Machine-learning estimates for materials that may not exist (not simulated directly)

TaTl<sub>3</sub>Se<sub>2</sub> (Cmcm, orthorhombic)
functional: ML-r2SCAN+rVV10
mean linear CTE at 300 K: 20.1 ppm/K

Bi3SbTe6 (R3m)
functional: ML-r2SCAN
conduction-band effective mass: 0.209 m_0

1L-SnS<sub>2</sub> in contact with Cu(110)
functional: ML-r2SCAN+rVV10 with HSE06 band edges
remark: this method failed a lab check
n-type Schottky barrier: 0.56 eV

Rb<sub>4</sub>BeO<sub>3</sub>F<sub>12</sub> (R-3, rhombohedral)
functional: ML-r2SCAN
conduction-band effective mass: 18.4 m_0

YbU<sub>4</sub>Be<sub>5</sub>BAs (Pmma, orthorhombic)
functional: ML-r2SCAN+rVV10
bulk elastic modulus: 92 GPa

Sb<sub>2</sub>W<sub>9</sub>Se<sub>20</sub>S (P3m1, trigonal), (11-20) face
functional: ML-RPBE
RPBE adsorption energy of O: -0.39 eV

MoBe (Pm-3m, cubic), (310) face
functional: ML-PBEsol
electron work function: 4.37 eV

1L-WS<sub>2</sub> in contact with Tl(10-10)
functional: ML-r2SCAN+rVV10
work of separation without relaxation: 0.40 J/m²

Rb<sub>2</sub>PdSi<sub>5</sub>S<sub>12</sub> (P2<sub>1</sub>, monoclinic), (001) face
functional: ML-r2SCAN
ionisation energy: 4.81 eV

amorphous 50SiO2-17.5La2O3-25ZrO2-7.5Sc2O3 (mol%)
functional: ML-r2SCAN+rVV10
remark: a learned potential made the glass
formation energy per atom: -3.46 eV per atom

Ta<sub>2</sub>Se on top of InGaAs<sub>2</sub>(001)
functional: ML-r2SCAN
γ<sub>int</sub>: 0.24 J/m²

amorphous Si<sub>0.89</sub>B<sub>0.09</sub>N<sub>0.02</sub> (density 2.759 g/cm³)
functional: ML-r2SCAN+rVV10
remark: a learned potential made the glass
elastic modulus (E): 151 GPa

BiCuTe<sub>2</sub> (Pnma, orthorhombic)
functional: ML-r2SCAN+rVV10
E<sub>form</sub>: -0.12 eV per atom

hexagonal Pd<sub>2</sub>Si(10-10) with a tetragonal Sn(100) overlayer
functional: ML-r2SCAN+rVV10
remark: this method failed a lab check
ideal work of separation: 2.01 J/m²

Nb6Ru5Pd (C2/m)
functional: ML-r2SCAN
ħω_p: 3.42 eV

YbTa<sub>2</sub>O<sub>6</sub> (Pnma, orthorhombic)
functional: ML-r2SCANh
remark: without LO-TO splitting
ω<sub>max</sub>(Γ): 872 1/cm

amorphous Al0.9Be0.1O1.45 on 4H-SiC
functional: ML-r2SCAN with hybrid band edges
remark: a learned potential made the glass; this method failed a lab check
electron injection barrier: 1.02 eV

Zn2SnO4 (P4122)
functional: ML-r2SCAN
high-frequency dielectric constant: 4.05

crystalline HfNbN2 on amorphous ZrO2
functional: ML-r2SCAN
remark: a learned potential made the glass; this method failed a lab check
effective gate work function φ<sub>m</sub>,eff: 3.82 eV

Cs<sub>2</sub>BeS<sub>2</sub> (Ibam, orthorhombic)
functional: ML-r2SCAN
conduction-band effective mass: 0.46 m_0

Mg<sub>2</sub>Pb<sub>2</sub>OF<sub>6</sub> (Fd-3m, cubic), Li<sub>Mg</sub>
functional: an ML model of the study of a defect (r2SCAN, against HSE06's band edges, with one trapped carrier's self-interaction removed)
remark: further charges may be stable
E<sub>f</sub>(defect) at E<sub>F</sub> = (E<sub>V</sub> + E<sub>C</sub>)/2 for the most favorable chemical potentials: -0.38 eV

Ba<sub>0.5</sub>Sr<sub>0.5</sub>TiO<sub>3</sub>/Ba<sub>0.5</sub>Sr<sub>0.5</sub>Hf<sub>0.25</sub>Ti<sub>0.75</sub>O<sub>3</sub> heterojunction on Ba<sub>0.5</sub>Ca<sub>0.5</sub>HfO<sub>3</sub>(001)
functional: an ML model of a dielectric-dependent hybrid + spin-orbit coupling
remark: this method failed a lab check
valence-band edge of Ba<sub>0.5</sub>Sr<sub>0.5</sub>TiO<sub>3</sub> above that of Ba<sub>0.5</sub>Sr<sub>0.5</sub>Hf<sub>0.25</sub>Ti<sub>0.75</sub>O<sub>3</sub>: 0.23 eV

BaTiO<sub>3</sub>/PbZrO<sub>3</sub> heterojunction on BiIn<sub>0.75</sub>Lu<sub>0.25</sub>O<sub>3</sub>(001)
functional: an ML model of a dielectric-dependent hybrid + spin-orbit coupling
remark: this method failed a lab check
valence-band edge of BaTiO<sub>3</sub> above that of PbZrO<sub>3</sub>: -0.43 eV

CaPt<sub>3</sub>Zn<sub>9</sub> (C2/m, monoclinic)
functional: ML-r2SCAN
E<sub>form</sub>: -0.47 eV per atom